Machine-learning estimates, not calculations

1. diamond cubic Si (Fd-3m), Cl on Si's site next to Ga on Si's site: ML-HSE06 (remark: shallow levels aren't counted) (+/0) charge transition level above the VBM 0.91 eV
2. monoclinic HfO2 (No. 14), complex of C substituting for Hf and Nb substituting for Hf: ML-predicted HSE06 (remark: shallow levels aren't counted) (4+/3+) charge transition level above the VBM 0.07 eV
3. 4H-SiC, complex of Mg substituting for Si and O substituting for Si: surrogate HSE06 (remark: shallow levels aren't counted) acceptor ionization energy (0/-) 1.56 eV
4. sinoite (Si2N2O), complex of Lu substituting for Si and P substituting for N: surrogate HSE06 (remark: shallow levels aren't counted) (3+/2+) charge transition level above the VBM 0.84 eV
5. wurtzite AlN, complex of Hf substituting for Al and a Mn interstitial defect: ML-estimated HSE06 (remark: shallow levels aren't counted) (3+/2+) charge transition level above the VBM 1.34 eV
6. bixbyite In2O3 (No. 206), complex of F substituting for O and a Mn interstitial defect: ML-HSE06 (remark: shallow levels aren't counted) (3+/2+) charge transition level above the VBM 1.59 eV
7. α-Al2O3, complex of La substituting for Al and a native Al interstitial: surrogate HSE06 (remark: shallow levels aren't counted) (3+/+) charge transition level above the VBM 5.96 eV
8. HfZrO4 (Pc), interstitial Hf next to interstitial Li, an ordered alloy: surrogate HSE06 (remark: shallow levels aren't counted) (-/3-) charge transition level above the VBM 5.37 eV
9. rutile GeO2, complex of the Ge vacancy and a Ni interstitial defect: surrogate HSE06 (remark: shallow levels aren't counted) acceptor ionization energy (0/-) 1.37 eV
10. beta-Si3N4 (P63/m), Mn on Si's site next to Te on N's site: surrogate HSE06 (remark: shallow levels aren't counted) (2+/+) charge transition level above the VBM 0.67 eV
11. C (No. 227), complex of substitutional Ga and a Cu interstitial defect: estimated HSE06 (remark: shallow levels aren't counted) (+/0) charge transition level above the VBM 0.31 eV
12. alpha-quartz SiO2 (P3221), I on O's site next to interstitial H: ML-estimated HSE06 (remark: shallow levels aren't counted) acceptor ionization energy (0/-) 7.7 eV
13. wurtzite GaN (No. 186), complex of Fe substituting for Ga and Hf substituting for Ga: ML-estimated HSE06 (remark: shallow levels aren't counted) (+/0) charge transition level above the VBM 2.14 eV
14. InGaZnO4 (No. 10), complex of Al substituting for In and K substituting for In, modeled as an ordered alloy: surrogate HSE06 (remark: shallow levels aren't counted) (-/2-) charge transition level above the VBM 1.25 eV